Learned estimates of DFT results for possibly hypothetical materials (not calculations).

ML-r²SCAN+rVV10 gives rhombohedral PdCoO2(01-12) on a cubic barium fluoride (111) substrate, fit 2 (remark: this method failed a lab check) a work of separation of 0.74 J/m². ML-r²SCAN+rVV10 gives rock-salt magnesium oxide (100) on an orthorhombic rhodium(III) sulfide (010) substrate (remark: this method failed a lab check) a work of separation of 0.46 J/m². ML-r²SCAN+rVV10 predicts that rhombohedral aluminum fluoride (11-20) on a trigonal lanthanum oxyselenide (01-11) substrate (remark: this method failed a lab check) has a work of separation of 0.92 J/m². ML-r²SCAN+rVV10 predicts that I41/amd Sn(110) on P212121 KAs(001) (remark: this method failed a lab check) has a work of separation of 0.55 J/m². ML-r²SCAN+rVV10 gives orthorhombic Ba5Sb4(201) on a rhombohedral indium fluoride (01-12) substrate (remark: this method failed a lab check) a work of separation of 1.62 J/m². ML-r²SCAN+rVV10 predicts that fcc aluminum(100) on a hexagonal dysprosium(0001) substrate (remark: this method failed a lab check) has a work of separation of 2.75 J/m². ML-r²SCAN+rVV10 predicts that C2/m NbSb2(10-1) on P4/nmm PbClF(001) (remark: this method failed a lab check) has a work of separation of 0.27 J/m². ML-r²SCAN+rVV10 predicts that I4/mcm Ta2Ni(211) on P4/nmm SnO(001) (remark: this method failed a lab check) has a work of separation of 1.85 J/m². ML-r²SCAN+rVV10 gives Cmcm YGe(010) on Fm-3m Cs2TeCl6(111) (remark: this method failed a lab check) a work of separation of 1.07 J/m². ML-r²SCAN+rVV10 gives fcc silver(111) on an orthorhombic AlGaN2(010) [wurtzite (10-10)] substrate, fit 3 (remark: this method failed a lab check) a work of separation of 1.47 J/m². ML-r²SCAN+rVV10 gives orthorhombic Na2PtO2(011) on an orthorhombic lead bromide (100) substrate, fit 2 (remark: this method failed a lab check) a work of separation of 0.32 J/m². ML-r²SCAN+rVV10 predicts that antifluorite lithium oxide (111) on a rhombohedral Bi4Se3(0001) substrate (remark: this method failed a lab check) has a work of separation of 0.30 J/m². ML-r²SCAN+rVV10 gives CrB-type tantalum monoboride (010) on a half-Heusler lithium zinc nitride (110) substrate (remark: this method failed a lab check) a work of separation of 3.78 J/m². ML-r²SCAN+rVV10 predicts that Fm-3m KCl(110) on R-3m MgB9N(0001) (remark: this method failed a lab check) has a work of separation of 0.48 J/m². ML-r²SCAN+rVV10 predicts that marcasite-type nickel diantimonide (010) on a rhombohedral NaInS2(10-14) substrate (remark: this method failed a lab check) has a work of separation of 0.37 J/m². ML-r²SCAN+rVV10 gives rhombohedral nickel(II) sulfide (11-20) on a cubic germanium telluride (100) substrate (remark: this method failed a lab check) a work of separation of 0.75 J/m². ML-r²SCAN+rVV10 predicts that hexagonal chromium aluminum carbide (0001) on a tetragonal terbium oxytelluride (102) substrate (remark: this method failed a lab check) has a work of separation of 1.81 J/m². ML-r²SCAN+rVV10 predicts that cubic calcium oxide (100) on a cubic lanthanum phosphide (100) substrate (remark: this method failed a lab check) has a work of separation of 0.62 J/m². ML-r²SCAN+rVV10 gives monoclinic strontium dialuminate (100) on a trirutile zinc antimonate (101) substrate, fit 2 (remark: this method failed a lab check) a work of separation of 1.53 J/m². ML-r²SCAN+rVV10 gives pyrite-type ruthenium ditelluride (110) on a monoclinic gallium oxide (100) substrate (remark: this method failed a lab check) a work of separation of 0.35 J/m². ML-r²SCAN+rVV10 gives 1T-PdTe2(0001) on a wurtzite-stannite Cu2MgSiSe4(010) substrate (remark: this method failed a lab check) a work of separation of 0.41 J/m². ML-r²SCAN+rVV10 gives cubic magnesium germanide (110) on a tetragonal tellurium dioxide (110) substrate (remark: this method failed a lab check) a work of separation of 1.75 J/m². ML-r²SCAN+rVV10 gives Pm-3m TbHg(100) on Pnma BaCeO3(010) (remark: this method failed a lab check) a work of separation of 2.52 J/m². ML-r²SCAN+rVV10 predicts that Pm-3m BaZrO3(100) on P21/c HfO2(11-1) (remark: this method failed a lab check) has a work of separation of 1.77 J/m². ML-r²SCAN+rVV10 predicts that fcc copper(100) on an YGe2(001) (I41/amd) substrate (remark: this method failed a lab check) has a work of separation of 2.55 J/m². ML-r²SCAN+rVV10 predicts that monoclinic cobalt monogermanide (001) on a rhombohedral KPrTe2(10-14) substrate (remark: this method failed a lab check) has a work of separation of 1.40 J/m². ML-r²SCAN+rVV10 gives tetragonal Ti4O5(101) on a rhombohedral nickel chloride (0001) substrate (remark: this method failed a lab check) a work of separation of 1.58 J/m². ML-r²SCAN+rVV10 predicts that hexagonal Nb3S4(10-10) on a tetragonal NbPd3(001) substrate (remark: this method failed a lab check) has a work of separation of 2.49 J/m². ML-r²SCAN+rVV10 gives tetragonal strontium hydride chloride (001) on a cubic yttrium monoselenide (100) substrate (remark: this method failed a lab check) a work of separation of 0.52 J/m². ML-r²SCAN+rVV10 gives Pm-3n V3Sn(100) on Pnnm InS(100) (remark: this method failed a lab check) a work of separation of 2.31 J/m². ML-r²SCAN+rVV10 predicts that chalcopyrite CaGeN2(101) on a bcc tantalum(110) substrate, fit 4 (remark: this method failed a lab check) has a work of separation of 3.04 J/m². ML-r²SCAN+rVV10 predicts that tetragonal tungsten disilicide (001) on a monoclinic scandium disilicate (110) substrate (remark: this method failed a lab check) has a work of separation of 1.17 J/m².